compound & space group & method & remark & predicted volume deformation potential of the band gap a_V [eV] \\
\hline
orthorhombic Li₃TlGa₂O₆ & Cmc2₁ & ML-r²SCAN+rVV10 & - & -2.0 \\
monoclinic C₄H₆CuN₈ & P2₁/c & ML-r²SCAN+rVV10 & - & 0.3 \\
triclinic ThOsO₃(TeO₃) & P1̄ & ML-r2SCAN & - & 0.6 \\
ZnCoSnO4 & Imma & ML-r²SCAN+U & - & -2.8 \\
triclinic CeTe₂O₆F₂ & P1̄ & ML-r²SCAN+rVV10 & - & -0.8 \\
GaSnF5 & C2/c & ML-r2SCAN & - & -0.2 \\
monoclinic yttrium oxyorthogermanate & C2/c & ML-r2SCAN & - & -3.6 \\
Ca2CdAg6Br8Cl4 & P31c & ML-r2SCAN & - & -0.2 \\
trigonal RbKZrF₆ & P3̄1c & ML-r2SCAN & - & -1.7 \\
tetragonal CoCrMoO₆ & P4₂nm & ML-r²SCAN+U & - & 1.8 \\
monoclinic MgB₁₂C₂ & - & ML-r2SCAN & - & -0.4 \\
orthorhombic YLu₆Mg₉RhO₂₁ & Imm2 & ML-r2SCAN & - & -1.0 \\
rhombohedral Cs₅InPb₈ & R3̄m & ML-r²SCAN+rVV10 & - & 1.8 \\
triclinic Tl₂CrTiO₆ & P1̄ & ML-r²SCAN+U & - & 3.8 \\
triclinic C₁₂H₈O₁₀Cu₂W₂ & P1̄ & ML-r²SCAN+rVV10 & - & 0.3 \\
orthorhombic BaTa₂N₄ & Cmcm & ML-r2SCAN & - & 3.0 \\
triclinic Y₄Sc₆Mn₃Co₂Se₂₀ & P1̄ & ML-r²SCAN+rVV10 & - & 2.1 \\
monoclinic Eu₄OBr₆ & C2/m & ML-r²SCAN+rVV10 & - & -1.9 \\
orthorhombic K₂Al₁₃Ag₃S₂₂ & Pmn2₁ & ML-r²SCAN+rVV10 & - & -0.1 \\
monoclinic V(SO₄)F & C2/c & ML-r²SCAN+U & - & -0.1 \\
tetragonal BaNd₂Sc₂O₇ & P4₂/mnm & ML-r2SCAN & 4f levels left out & -1.7 \\
orthorhombic Al₂GeO₅ & Imm2 & ML-r2SCAN & - & -7.0 \\
Hf2MgCdBi4O12 & R-3c & ML-r2SCAN & - & 0.8 \\
trigonal La₃CaMo₂O₉ & P3̄m1 & ML-r²SCAN+U & - & 1.4 \\